| compound | space group | system | theory | result |
|---|---|---|---|---|
| InLiSeS | Cm, No. 8 | at T = 300 K | ML-r²SCAN | isotopically pure lattice thermal conductivity 7 W/(m K) |
| potassium stannate trihydrate | R-3, No. 148 | at T = 300 K | ML-r²SCAN | isotopically pure lattice thermal conductivity 2.5 W/(m K) |
| TlSb₃O₈ | P2₁/m, No. 11 | at T = 300 K | ML-r²SCAN | isotopically pure lattice thermal conductivity 2.1 W/(m K) |
| Zn₅CoO₁₂ | R-3c, No. 167 | at T = 300 K | ML-r2SCAN+U+rVV10 | isotopically pure lattice thermal conductivity 10 W/(m K) |
| Mo₃Mn₂MgO₁₂ | P2/c, No. 13 | at T = 300 K | ML-r2SCAN+U | isotopically pure lattice thermal conductivity 2.3 W/(m K) |
| MgCd₂O₄ | I4₁/a, No. 88 | at T = 300 K | ML-r²SCAN | isotopically pure lattice thermal conductivity 4 W/(m K) |
| ordered Hg₀.₅Zn₀.₅O | Ibam, No. 72 | - | ML-r2SCAN+rVV10 | mean lattice thermal conductivity with one isotope of each element at 300 K by the Boltzmann equation in r2SCAN 8 W/(m K) |
| In₅Mg₂La₃Se₃S₁₁ | C2/m, No. 12 | temperature: 300 | ML-r²SCAN | mean lattice thermal conductivity with one isotope of each element at 300 K by the Boltzmann equation in r2SCAN 1.2 W/(m K) |
| B-type thulium oxide | - | at T = 300 K | ML-r²SCAN | isotopically pure lattice thermal conductivity 5 W/(m K) |
| C₅H₉N₂O₈Sm | C222₁, No. 20 | - | ML-r²SCAN | mean lattice thermal conductivity with one isotope of each element at 300 K by the Boltzmann equation in r2SCAN 1.2 W/(m K) |
| Cr₂LiAlO₈ | I-4, No. 82 | at T = 300 K | ML-r²SCAN | isotopically pure lattice thermal conductivity 1.8 W/(m K) |
| ordered AgInTe₁.₅Se₀.₅ | C2, No. 5 | at T = 300 K | ML-r2SCAN+rVV10 | isotopically pure lattice thermal conductivity 1.0 W/(m K) |